ML-r2SCAN predicts that ordered Rb₁.₅K₀.₅S (Ibam) has a r2SCAN gap without the coupling of 2.48 eV. ML-r2SCAN predicts that C₁₄H₁₄ClNO₄ (P2₁) has a r2SCAN gap without the coupling of 3.44 eV. ML-r2SCAN gives PdKCsF₆ (P3m1) a r2SCAN gap without the coupling of 2.81 eV. ML-r2SCAN predicts that PaLaSr₂As₄ (P2/m) has a r2SCAN gap without the coupling of 0.62 eV. ML-r2SCAN gives In₆Bi₃Sb₃Mo₄S₂₈ (R3̄m) a r2SCAN gap without the coupling of 0.51 eV. ML-r2SCAN predicts that Ga₂Mg₆O₉ (R3̄m) has a r2SCAN gap without the coupling of 4.30 eV. ML-r2SCAN gives Ba5MnSnSb4S15 (P-1) a r2SCAN gap without the coupling of 1.38 eV. ML-r2SCAN gives Al₆Ba₄O₁₃ (I4̄3m) a r2SCAN gap without the coupling of 3.90 eV. ML-r2SCAN gives PtRb₂Te₃O₁₂ (R3̄m) a r2SCAN gap without the coupling of 1.51 eV. ML-r2SCAN predicts that WTaO₅ (C2/c) has a r2SCAN gap without the coupling of 0.95 eV. ML-r2SCAN predicts that CsNaSn2 (P21/c) has a r2SCAN gap without the coupling of 1.10 eV. ML-r2SCAN predicts that C12H18TiN6O3 (R-3) has a r2SCAN gap without the coupling of 3.25 eV. ML-r2SCAN predicts that Be₃LuNaSiP₂O₁₂ (P2₁/c) has a r2SCAN gap without the coupling of 6.15 eV. ML-r2SCAN gives Ti₄Y₄SrO₁₅ (Cmc2₁) a r2SCAN gap without the coupling of 3.17 eV. ML-r2SCAN predicts that BiSrBaH (P3m1) has a r2SCAN gap without the coupling of 1.63 eV. ML-r2SCAN gives C₉H₁₀BrNO (P1̄) a r2SCAN gap without the coupling of 3.19 eV.